| Compound | Symmetry | Case | Functional | Remark | Result |
|---|---|---|---|---|---|
| monoclinic LiH2AsO4·H2O | P21/m | - | ML-r2SCAN and r2SCAN+rVV10 | - | high-frequency dielectric constant 2.49 |
| cubic YCPb | F-43m | (111) surface | ML-RPBE | - | adsorption energy of atomic carbon at the GGA-RPBE level 2.93 eV |
| V16AsSe15 | Cm | - | ML-r²SCAN | - | unscreened plasma frequency 0.48 eV |
| monoclinic Y3SbS6 | P21/m | yttrium–antimony anti-site defect pair, charge: 0 | ML-r2SCAN+rVV10 | - | formation energy of a close antisite pair 0.03 eV |
| tetragonal Ca2SrO3 | I4/mmm | - | ML-HSE | - | estimated bandgap 4.99 eV |
| CoSi2(111)–1L MoS2 interface | - | - | ML-r2SCAN+rVV10 | - | unrelaxed work of separation W_sep 0.37 J m⁻² |
| orthorhombic In2NiO4 | Pnma | - | ML-r²SCAN | - | average linear thermal expansion coefficient at 300 K 7.9 10⁻⁶/K |
| hexagonal Bi6ZnNa | P6/mmm | - | ML-r²SCAN | - | ΔEf 0.02 eV/atom |
| monoclinic AlCuBa | P21/m | - | ML-r²SCAN | - | estimated bandgap 0.00 eV |
| orthorhombic P2H7C2N5O2 | Imm2 | - | ML-r2SCAN+rVV10 | - | ΔEf -0.61 eV/atom |
| monoclinic ZnPtRuMn | P2/c | - | ML-r²SCAN | - | unscreened plasma frequency 2.97 eV |
| tetragonal MoLaN2 | P4/mmm | - | ML-r²SCAN | - | ΔEf -0.97 eV/atom |
| rhombohedral In2ZnCa4 | R-3m | - | ML-r²SCAN | - | bulk modulus K 30.6 GPa |
| HfC(110)/Zn(0001) interface | - | - | ML-r2SCAN+rVV10 | this method failed a lab check | work of interfacial separation per unit area 3.03 J m⁻² |
| cubic Ce2La2O7 | Fd-3m | - | ML-DD-r2SCANH with spin-orbit coupling | - | estimated bandgap 4.54 eV |
| triclinic C13H19ClINO | P-1 | (100) surface, from the bulk band edges | ML-r²SCAN | - | ionization energy 5.47 eV |
| Sr2Cu3Zn5 | P-4m2 | - | ML-r²SCAN | - | bulk modulus K 61 GPa |
| monoclinic VMn2S6 | C2/m | - | ML-r2SCAN+rVV10 | - | shear modulus of elasticity 21.4 GPa |
| Sr0.65Si0.19Al0.16O1.27 glass | - | - | ML-r²SCAN | a learned potential made the glass | E_form -3.15 eV/atom |
| triclinic NbLiRb2S4 | P-1 | - | ML-r2SCANh | - | high-frequency dielectric constant 3.60 |
| Mg0.38Al0.35Hf0.27O1.45 glass | - | - | ML-r2SCAN+rVV10 | a learned potential made the glass | E_form -3.29 eV/atom |
| monoclinic Sn7PbO16 | P2 | (10-1) surface, from the bulk band edges | ML-r²SCAN | - | ionization energy 8.00 eV |
| aluminum containing dissolved oxygen at 550 kelvin | - | - | ML-r²SCAN | - | GB segregation free energy -0.33 eV |
| amorphous Si58Al42 oxynitride with 10% N | - | - | ML-r2SCAN+rVV10 | a learned potential made the glass | Young's modulus E 106 GPa |